Calculated results with some random noise added

When the (La_Hf–Ti_Hf) defect complex in hafnium zirconium oxide HfZrO4 [Pc] (ordered alloy) is calculated with approximate HSE06 (remark: the host may rearrange around La_Hf–Ti_Hf(+1)), the (0/+) donor level above the valence band is 0.54 eV. We ran approximate HSE06 on the (Zr_La–O_i) defect complex in hexagonal La2O3 (remark: a level of Zr_La(0) may be missing) and found that its binding energy (isolated defects minus complex) for neutral defects is 2.96 eV.